compound, space group, theory, remark, result
Fm-3m Ba2MgWO6(100) on Pnma MoO3(100), -, ML-r2SCAN+rVV10, this method failed a lab check, work of interfacial separation 0.73 J/m²
NiCd2TaCs2Se6(11-1) surface, #15, ML-r2SCAN+rVV10, -, E_vac − E_VBM 4.12 eV